compound  symmetry  case  theory  remark  transition level above valence band (+1/0) [eV]
MgZn2Se3  Cc  Al on Zn's site  ML-r2SCAN with HSE06 band edges  further charges may be stable  2.78
rhombohedral magnesium indium sulfide MgIn2S4  R-3m, #166  In_i  ML-DFT-HSE06  further charges may be stable  2.10